Estimates from a network trained on simulations

With ML-r2SCAN+rVV10 shifted to the HSE06 gap, we obtain for KLiYS₃ (Cmcm, no. 63) a c-axis refractive index at 589 nm of 2.36. Calculations on Mn2Ge3 (Pbcn) with ML-r²SCAN yield an upper limit of the phonon spectrum of 298 1/cm. Calculations on LaFe(BO₃)₂ (R3̄, no. 148) with ML-r2SCAN+U and HSE06 yield a birefringence Δn of 0.103. With ML-r²SCAN, we obtain for MgAs2O6 (Immm) an electron–LO-phonon coupling constant αe of 1.55.